Predictions of a model fitted to DFT for known or invented materials (not calculations)

Within ML-DFT-HSE06, CaGa24O36 (Amm2) is found to have a predicted band-gap energy of 2.75 eV.
SrCa2SbBr3 (P4/mmm) was studied in ML-DFT-HSE06, where its predicted band-gap energy equals 2.02 eV.
Sr2YSbO6 (Fm-3m) was studied in ML-DFT-HSE06, where its predicted band-gap energy equals 5.61 eV.
Within ML-DFT-HSE06, BiMg5S4 (P-1) is found to have a predicted band-gap energy of 0.10 eV.
La4AsTe2S (P2/m) was studied in ML-DFT-HSE06, where its predicted band-gap energy equals 0.00 eV.
Within ML-DFT-HSE06, YbScInFe4Pt (P-3m1) is found to have a predicted band-gap energy of 0.00 eV.
LaMg35BiSe2 (P4/nmm) was studied in ML-DFT-HSE06, where its predicted band-gap energy equals 0.00 eV.
Cs2(SH)(SeH) (Pm) was studied in ML-DFT-HSE06, where its predicted band-gap energy equals 4.01 eV.
K3LiPb2O6 (C2/m) was studied in ML-DFT-HSE06, where its predicted band-gap energy equals 2.76 eV.
RbMg2Cl5 (Immm) was studied in ML-DFT-HSE06, where its predicted band-gap energy equals 6.06 eV.
Sr3Al2TaO9 (P-3m1) was studied in ML-DFT-HSE06, where its predicted band-gap energy equals 0.00 eV.
CdZnSi2AsP3 (P1) was studied in ML-DFT-HSE06, where its predicted band-gap energy equals 2.00 eV.
SbF5 (I4/m) was studied in ML-DFT-HSE06, where its predicted band-gap energy equals 6.19 eV.
Cd5Al2Sn5O18 (Fdd2) was studied in ML-DFT-HSE06, where its predicted band-gap energy equals 2.79 eV.
Within ML-DFT-HSE06, Se4PdTe3 (Pmmm) is found to have a predicted band-gap energy of 0.00 eV.
Within ML-DFT-HSE06, CsLaSe2 (R-3m) is found to have a predicted band-gap energy of 2.91 eV.